Q: What does ML-HSE06 give for a Li-for-Zn substitution (Li_Zn) in wurtzite-kesterite copper zinc silicon sulfide (remark: further charges may be stable)?
A: The transition level above valence band (0/-1) is 0.15 eV.

Q: What does ML-HSE06 give for N on Te's site in Be2TeSe in I-42d (remark: further charges may be stable)?
A: The transition level above valence band (0/-1) is 0.09 eV.